A fitted model's guesses for known or invented materials

With ML-r2SCAN+rVV10, we obtain for amorphous Ag64W25Ga11 oxide (remark: a learned potential made the glass) a Young's modulus of 52 GPa.

Calculations on a-MgO–La<sub>2</sub>O<sub>3</sub> (93.6 mol% MgO, 6.4 mol% La<sub>2</sub>O<sub>3</sub>) with ML-r2SCAN+rVV10 (remark: a learned potential made the glass) yield a Young's modulus of 113 GPa.

With ML-r2SCAN+rVV10, we obtain for a-WO<sub>3</sub>–HfO<sub>2</sub> (82 mol% WO<sub>3</sub>, 18 mol% HfO<sub>2</sub>) (remark: a learned potential made the glass) a Young's modulus of 43 GPa.

Calculations on a-W<sub>10</sub>B<sub>12</sub>C<sub>78</sub> (at.%, ρ = 2.801 g/cm³) with ML-r2SCAN+rVV10 (remark: a learned potential made the glass) yield a Young's modulus of 485 GPa.

With ML-r2SCAN+rVV10, we obtain for amorphous Al55Fe45 oxynitride with 34% N (remark: a learned potential made the glass) a Young's modulus of 149 GPa.

With ML-r2SCAN+rVV10, we obtain for amorphous Si42Al32Zr26 oxynitride with 29% N (remark: a learned potential made the glass) a Young's modulus of 138 GPa.

Calculations on amorphous Si11Ge89 with ML-r2SCAN+rVV10 (remark: a learned potential made the glass) yield a Young's modulus of 83 GPa.

Calculations on a-Zr<sub>43</sub>Al<sub>17</sub>Se<sub>40</sub> (at.%) with ML-r2SCAN+rVV10 (remark: a learned potential made the glass) yield a Young's modulus of 81 GPa.

With ML-r2SCAN+rVV10, we obtain for amorphous Al39Si33Y28 oxynitride with 31% N (remark: a learned potential made the glass) a Young's modulus of 135 GPa.

Calculations on Ti<sub>48</sub>Ca<sub>33</sub>La<sub>15</sub>W<sub>4</sub> amorphous alloy (at.%) with ML-r²SCAN (remark: a learned potential made the glass; the modulus is about 15% above a fully relaxed glass's) yield a Young's modulus of 31 GPa.

Calculations on amorphous Si96C4 oxide with ML-r2SCAN+rVV10 (remark: a learned potential made the glass) yield a Young's modulus of 65 GPa.

With ML-r²SCAN, we obtain for amorphous Mo54Ni25Si12Co9 (remark: a learned potential made the glass; the modulus is about 15% above a fully relaxed glass's) a Young's modulus of 176 GPa.

With ML-r2SCAN+rVV10, we obtain for a-C<sub>10</sub>H<sub>31</sub>N<sub>36</sub>Si<sub>23</sub> (ρ = 2.054 g/cm³) (remark: a learned potential made the glass) a Young's modulus of 98 GPa.

Calculations on amorphous Nb69Co23Si8 oxide with ML-r2SCAN+rVV10 (remark: a learned potential made the glass) yield a Young's modulus of 70 GPa.

Calculations on a-In<sub>2</sub>O<sub>3</sub>–TiO<sub>2</sub>–SnO<sub>2</sub> (38.9 mol% In<sub>2</sub>O<sub>3</sub>, 34.7 mol% TiO<sub>2</sub>, 26.4 mol% SnO<sub>2</sub>) with ML-r2SCAN+rVV10 (remark: a learned potential made the glass) yield a Young's modulus of 114 GPa.

Calculations on amorphous Mo41Fe59 with ML-r²SCAN (remark: a learned potential made the glass; the modulus is about 15% above a fully relaxed glass's) yield a Young's modulus of 155 GPa.

With ML-r2SCAN+rVV10, we obtain for a-B<sub>0.41</sub>Al<sub>0.3</sub>Y<sub>0.16</sub>Ta<sub>0.13</sub>O<sub>0.87</sub>N<sub>0.51</sub> (remark: a learned potential made the glass) a Young's modulus of 114 GPa.

Calculations on a-ZrO<sub>2</sub>–Bi<sub>2</sub>O<sub>3</sub>–HfO<sub>2</sub> (63.1 mol% ZrO<sub>2</sub>, 19 mol% Bi<sub>2</sub>O<sub>3</sub>, 17.9 mol% HfO<sub>2</sub>) with ML-r2SCAN+rVV10 (remark: a learned potential made the glass) yield a Young's modulus of 99 GPa.

With ML-r2SCAN+rVV10, we obtain for a-SiO<sub>2</sub>–K<sub>2</sub>O–MgO (77.7 mol% SiO<sub>2</sub>, 14.3 mol% K<sub>2</sub>O, 8 mol% MgO) (remark: a learned potential made the glass) a Young's modulus of 46 GPa.

With ML-r2SCAN+rVV10, we obtain for a-Ge<sub>28</sub>Te<sub>61</sub>Se<sub>11</sub> (at.%) (remark: a learned potential made the glass) a Young's modulus of 20 GPa.

Calculations on a-Ga<sub>29</sub>Ge<sub>32</sub>Se<sub>39</sub> (at.%) with ML-r2SCAN+rVV10 (remark: a learned potential made the glass) yield a Young's modulus of 54 GPa.

Calculations on a-Bi<sub>2</sub>O<sub>3</sub>–SiO<sub>2</sub>–TiO<sub>2</sub> (30.7 mol% Bi<sub>2</sub>O<sub>3</sub>, 58.8 mol% SiO<sub>2</sub>, 10.5 mol% TiO<sub>2</sub>) with ML-r2SCAN+rVV10 (remark: a learned potential made the glass) yield a Young's modulus of 59 GPa.

Calculations on a-TiO<sub>2</sub>–HfO<sub>2</sub>–Nb<sub>2</sub>O<sub>5</sub> (46.4 mol% TiO<sub>2</sub>, 43.1 mol% HfO<sub>2</sub>, 10.5 mol% Nb<sub>2</sub>O<sub>5</sub>) with ML-r2SCAN+rVV10 (remark: a learned potential made the glass) yield a Young's modulus of 122 GPa.

Calculations on amorphous Fe58Co37B5 with ML-r²SCAN (remark: a learned potential made the glass; the modulus is about 15% above a fully relaxed glass's) yield a Young's modulus of 157 GPa.